Surrogate-model predictions

{"formula": "4H-SiC", "case": "Ni_C–V_C complex in charge state +1", "xc": "ML-predicted r2SCAN", "migration enthalpy [eV]": 4.4}
{"formula": "Al2O3", "sg": "C2/m", "case": "vacancy-mediated Nb diffusion, θ-phase, on Al's site, paired with a vacancy of Al, charge -1", "xc": "surrogate r2SCAN", "hopping barrier for long-range diffusion [eV]": 2.81}